BaPd2In2 [C2/m] was studied in ML-r2SCAN, where its R_min at the reflectivity dip equals 36.9 %.

Within ML-r2SCAN+rVV10, Na14Sr7Y4Sb17 [I4/mcm] is found to have a R_min at the reflectivity dip of 30.9 %.

Within ML-r2SCAN, SrPd2Al5 [Immm, orthorhombic] is found to have a R_min at the reflectivity dip of 51.6 %.

U4Ru7As6 [Im-3m, cubic] was studied in ML-r2SCAN, where its R_min at the reflectivity dip equals 49.3 %.

Within ML-r2SCAN, In6WAg5 [Cm] is found to have a R_min at the reflectivity dip of 65.5 %.

Within ML-r2SCAN, Ca2Pt2MnAl [Ibam] is found to have a R_min at the reflectivity dip of 43.1 %.

Within ML-r2SCAN, V3Pt [Pm-3n, cubic] is found to have a R_min at the reflectivity dip of 58.8 %.

ordered SrIn3.5Ga0.5 [P-4m2, tetragonal] was studied in ML-r2SCAN, where its R_min at the reflectivity dip equals 59.6 %.